{"compound": "C6H8F5BrTe", "space_group": "P-1", "method": "ML-r2SCAN+rVV10", "hole mass [m_e]": 4.1}
{"compound": "GaO(OH)", "space_group": "P21", "method": "ML-r²SCAN", "electronic permittivity": 3.43}